Properties predicted by machine learning (not first-principles results).

According to ML-r2SCAN+rVV10, Fe (110)/Al-terminated LiAlO2 (101) (γ-LiAlO2 type) (remark: this method failed a lab check) has a work of interfacial separation per unit area of 1.9 J/m².
At the ML-r2SCAN+rVV10 level, Hf (0001)/LaOBr (001) (matlockite type) (remark: this method failed a lab check) shows a work of interfacial separation per unit area of 0.7 J/m².
According to ML-r2SCAN+rVV10, Pt (111)/TiSi (110) (FeB type) (remark: this method failed a lab check) has a work of interfacial separation per unit area of 4.4 J/m².
At the ML-r2SCAN+rVV10 level, Sn (100)/Si3N4 (0001) (α-silicon nitride structure) (remark: this method failed a lab check) shows a work of interfacial separation per unit area of 0.9 J/m².